ML estimates:

Crystal	Space group	System	Method	Remark	Result
trigonal ditin trisulfide (Sn2S3)	P-31m, no. 162	(10-11) slab	ML-r2SCAN+rVV10	-	surface formation energy 0.23 J m-2
monoclinic Nb15AlSiPd2W3	Cm, no. 8	-	ML-r²SCAN	-	bulk resistivity at room temperature 97 μΩ cm
Cu3Au(111) on MgGa2O4(001) (spinel structure)	-	-	ML-r2SCAN+rVV10	this method failed a lab check	W_sep 0.82 J m-2
orthorhombic Sr-La-Bi compound Sr2La3Bi3	Pmmm, no. 47	-	ML-r2SCAN+rVV10	-	E_form -0.95 eV atom⁻¹